Surrogate-model predictions

Task: estimate the surrogate HSE06 result for C at a site normally held by Hf adjacent to an interstitial Mn atom in polar orthorhombic HfO2 (remark: shallow levels aren't counted).
Answer: transition level above valence band (-1/-2) 4.4 eV

Task: estimate the ML-predicted HSE06 result for Re on the Al sublattice immediately neighbouring H at an interstitial site in wurtzite AlN (remark: shallow levels aren't counted).
Answer: +4/+3 charge-state transition energy above the VBM 0.01 eV